Estimates, from a fitted model

# ML-estimated thermal conductivity [W m⁻¹ K⁻¹]; ML-estimated formation enthalpy [eV per atom]; ML-estimated volume per atom [Å³]
BrSr: 16, -1.88, 33.7
MgCaGeO₄: 3.7, -2.81, 13.04
Cu₂Na₄KF₉: 2.3, -2.60, 13.02
BiNaSeO: 0.9, -1.11, 20.6
Pr₃Ge₂Br₃O₇: 2.1, -2.80, 17.70
NaFe₀.₈Lu₀.₂F₄ (I4₁/a): 2.6, -2.94, 13.17
V₀.₈₇₄P₀.₀₄₆O: 6.8, -2.37, 9.75
ordered SnTe₀.₂₅Se₀.₇₅: 0.9, -0.41, 28.7
TmEr2Pd3In3: 15, -0.86, 20.9
CaBeB₁.₉₄Al₀.₀₆O₅ (P2₁/c): 4.2, -3.05, 9.26
Ge₁.₅₉Bi₁.₉₄Co₀.₄Te₄.₆: 0.59, -0.20, 29.6
NbLi₃S₄: 2.5, -1.30, 21.1
MgHf₃EuSi₄: 6.8, -0.68, 19.03
Na2Sc2CdTe5: 1.0, -1.15, 29.2
Ag₄Cs₂S₃: 0.32, -0.61, 26.0
S₂Ge₀.₁₃Si₀.₈₇ (Fm-3m): 3.4, -0.76, 24.2
Zn₀.₆₁Be₀.₃₉Se: 5.9, -0.91, 20.3
BaSrHf2S6: 1.2, -2.08, 23.7
Bi₂Mn₂Yb: 2.9, -0.36, 28.0
ordered Si₀.₅Ge₀.₅S₂: 3.6, -0.65, 23.1
Zn(HoTe2)2 (I-4): 1.1, -1.26, 31.2
Fe2Si2O7: 7.5, -2.46, 11.01
GdY₃Ca₄O₁₀: 1.8, -3.63, 14.39
PdO₀.₂Se₀.₈: 2.4, -0.36, 17.80
Fe₄Si₃O₁₂: 7.2, -2.36, 10.70
EuSbSe₂O (P4/nmm): 1.3, -1.60, 22.5
Sn₃Cr₂CaCs₄Se₁₂: 0.54, -0.99, 31.8
Nb₂As₄O₁₃ (P-1): 2.4, -1.89, 14.07
EuCo₁.₁Ni₀.₉As₂: 11, -0.72, 17.28
Ti₂LaCsS₆: 0.54, -1.76, 24.7
ZnLaRbTe₃: 0.8, -1.28, 36.3
InLu₃S₆ (Pnnm): 2.0, -1.89, 23.0